Estimates for ideal, clean interfaces

| crystal | functional | remark | result |
|---|---|---|---|
| C2/m Hf2Te(100) on a Pm-3m CsBr(110) substrate | estimated r²SCAN+rVV10 | this method failed a lab check: work of separation | work of separation per unit area 0.48 J/m2 |
| I4_1/amd Mo2N(100) on a Pm-3m LaZn(110) substrate | estimated r²SCAN+rVV10 | - | work of separation per unit area 2.57 J/m2 |
| P2/c Lu2WO6(001) on a P-43m Cu3VS4(110) substrate | estimated r²SCAN+rVV10 | - | work of separation per unit area 1.2 J/m2 |
| Fm-3m Au(111) on Fm-3m K2PtCl6(111) | estimated r²SCAN+rVV10 | this method failed a lab check: work of separation | work of separation per unit area 0.5 J/m2 |
| Fm-3m TbAs(100) on Fm-3m Li2O(111) | estimated r²SCAN+rVV10 | this method failed a lab check: work of separation | work of separation per unit area 0.53 J/m2 |
| Pd-terminated PdCoO2(0001) (delafossite type) with a Be(0001) overlayer | estimated r²SCAN+rVV10 | this method has passed no lab check, and failed one on pairs that react | interface separation energy 5.49 J/m2 |
| Pnma Ru2Si(010) on a P3_121 Se(10-10) substrate | estimated r²SCAN+rVV10 | this method failed a lab check: work of separation | work of separation per unit area 2.31 J/m2 |
| Fm-3m TiC(100) on a 6H SiC(10-10) substrate | estimated r²SCAN+rVV10 | this method failed a lab check: work of separation | work of separation per unit area 3.64 J/m2 |
| ZrO2(100) (polar orthorhombic hafnia structure) with a Ca(111) overlayer | estimated r²SCAN+rVV10 | this method failed a lab check: a work of adhesion's change between two substrates | interface separation energy 1.68 J/m2 |
| Pm-3m BaZrO3(110) on a Fm-3m ZrO2(110) substrate | estimated r²SCAN+rVV10 | - | work of separation per unit area 1.73 J/m2 |
| P6_3/mmc Ti2GaN(10-11) on an I4/m Ti4O5(001) substrate | estimated r²SCAN+rVV10 | - | work of separation per unit area 2.21 J/m2 |
| I4/mmm HfH2(101) on a C2/m TaSb2(001) substrate | estimated r²SCAN+rVV10 | - | work of separation per unit area 2.49 J/m2 |
| Cmcm ZrSi(010) on I4/mcm Mo2B(101) | estimated r²SCAN+rVV10 | - | work of separation per unit area 3.82 J/m2 |
| P4/mmm CoPt(101) on a R-3m PtTe(0001) substrate | estimated r²SCAN+rVV10 | - | work of separation per unit area 1.63 J/m2 |
| C-terminated W2C(110) (ζ-Fe2N type) with a Pd(001) overlayer | estimated r²SCAN+rVV10 | this method has passed no lab check, and failed one on pairs that react | interface separation energy 3.62 J/m2 |
| Im-3m Ta(111) on P-4m2 AlInAs2(100) [zincblende (110)] | estimated r²SCAN+rVV10 | this method failed a lab check: work of separation | work of separation per unit area 3.02 J/m2 |
| I4/mmm Sr2TiO4(001) on a P-3m1 La2O2S(01-11) substrate | estimated r²SCAN+rVV10 | - | work of separation per unit area 1.02 J/m2 |
| R-3m Bi(0001) on a Pm-3m YMg(100) substrate | estimated r²SCAN+rVV10 | - | work of separation per unit area 1.79 J/m2 |
| I41/amd Mo2N(001) on Fm-3m Ir(111) | estimated r²SCAN+rVV10 | - | work of separation per unit area 4.39 J/m2 |
| Pm-3m HoTl(110) on P42/nmc ZrO2(101) | estimated r²SCAN+rVV10 | this method failed a lab check: work of separation | work of separation per unit area 1.49 J/m2 |
| I4_1/amd BaCu2O2(100) on a P-3m1 MgBe2N2(0001) substrate | estimated r²SCAN+rVV10 | - | work of separation per unit area 0.96 J/m2 |
| Im-3m Fe(110) on a Pmmn Cu3Sn(021) substrate | estimated r²SCAN+rVV10 | - | work of separation per unit area 3.19 J/m2 |
| CaO(001) (rock salt type) with an Al(111) overlayer | estimated r²SCAN+rVV10 | this method failed a lab check: a work of adhesion's change between two substrates | interface separation energy 0.94 J/m2 |
| Fm-3m Pt(100) on an I4/mmm Gd2BiO2(001) substrate | estimated r²SCAN+rVV10 | - | work of separation per unit area 4.2 J/m2 |